{"formula": "PtMo2Ba5O11", "sg": "#5", "case": "oxygen vacancy diffusion, ion charge: -2, path: the easiest", "xc": "ML-r²SCAN on a learned potential's paths", "diffusion barrier [eV]": 0.9}
{"formula": "Al(N3)3 (aluminum azide)", "sg": "#82", "case": "Al–N antisite pair, charge: 0", "xc": "ML-r²SCAN", "ΔE for site exchange of a nearby atom pair [eV]": 5.1}